We used a machine-learned model to estimate what the named method would give for every value below; these are not calculations or measurements. Some random noise has been added.

Within ML-predicted r2SCAN, the energy of segregation (dopant at the optimal interface site minus dopant in the semiconductor) for P on the Si sublattice at the plane of contact between YGe and Si(110) (remark: an idealized interface) comes to -1.1 eV.
In the case of an interface between ScPd2Ga and Si(001) containing N at an interstitial site (remark: an idealized interface), the segregation energy (energy change on moving the dopant from inside the semiconductor to its most stable interface site) from ML-predicted r2SCAN is about -1.5 eV.
The short answer is that the ML-predicted HSE06 binding energy (neutral defects, energy cost of separating the pair) for an interstitial B atom paired with a Ru atom occupying a Ga lattice site in alpha-gallium mononitride is about 2.4 eV.
For interstitial Ti in the interfacial region of ScNiSi/Si(111) (remark: an idealized interface), the solute segregation energy (energy with the dopant at its preferred interface site less that with it in the semiconductor) expected from ML-predicted r2SCAN is about -0.1 eV.
Using ML-predicted HSE06, we find that the binding energy (> 0 is attractive) for neutral pair from neutral constituents for a pair made of a Hf interstitial defect and a Fe interstitial defect in diamond cubic Si is 1.4 eV.
Our ML-predicted r²SCAN+rVV10 estimate of the film-substrate work of separation (including relaxation, with the impurity remaining on the surface where it is more stable) for Ag(111) on Ti5Si3(10-10) with 12.5 atoms/nm² of B between them (remark: this method has passed no lab check, and failed one on pairs that react) is 2.2 J/m^2.
This section concerns interstitial Hf at the interface of Si(111) with an overlayer of PdGe (remark: an idealized interface), whose interfacial segregation energy (energy at the preferred interface site, taking the semiconductor interior as zero) in ML-predicted r2SCAN is about -2.00 eV.
For the binding energy of the complex (neutral defects, positive means attraction) of Pt on Si's site next to interstitial S in diamond cubic Si (Fd-3m), ML-predicted HSE06 yields 1.2 eV.
Result for a tantalum interstitial defect complexed with indium-site hafnium in CuAu-I ordered In₀.₅Ga₀.₅As (P4̄m2, alloy in an ordered configuration), ML-predicted HSE06 level, association energy (neutral pair from neutral constituents, positive if bound): 0.5 eV.
The interfacial segregation energy (energy at the preferred interface site, taking the semiconductor interior as zero) that ML-predicted r2SCAN assigns to Ga occupying one Ge site located at the Ge(001)/V boundary (remark: an idealized interface) is -0.48 eV.
Note that the ML-predicted HSE06 interstitial-to-cluster binding energy for a vacancy decorated with one In on adjacent substitutional sites in diamond-cubic Ge (Fd-3m) with the O_i defect attached (remark: all defects neutral) is 1.9 eV.
Turning to substitutional P placed at the a-Si0.6Ca0.4O1.16N0.29-on-SiGe(001) interface (remark: an idealized interface; a learned potential made the glass), the ML-predicted r2SCAN interface segregation energy (lowest-energy interface site minus semiconductor bulk site) amounts to -0.5 eV.
Note that the ML-predicted HSE06 total binding energy for a monovacancy with two N and two Bi substituted in its first shell in silicon (Si) (remark: all defects neutral) is 8.6 eV.
For the dopant segregation energy (positive if the dopant prefers the semiconductor interior to every interface site) for Be occupying one Ge site in the interfacial region of Ni2Si/Ge(001) (remark: an idealized interface), the ML-predicted r2SCAN value is -0.9 eV.
Modelling an interstitial H atom attached to a complex of one vacancy and two Mg on adjoining lattice sites in diamond cubic silicon (Fd-3m) with ML-predicted HSE06, one finds that the neutral-interstitial binding energy is 2.2 eV.
As for TiN(001)/WC-terminated W2C(110) with 0.17 ML of O between film and substrate (remark: not checked against measurements), the work of separation (relaxed, with the impurity staying on whichever surface gives the lower energy) with ML-predicted r2SCAN comes out at about 1.2 J/m^2.
[ML-predicted r2SCAN] The segregation energy per atom (most stable interface position minus a position inside the semiconductor) for a single Hf interstitial at the plane of contact between a-Si0.7Ge0.3O2 and Si(001) (remark: an idealized interface; a learned potential made the glass) is -3.10 eV.
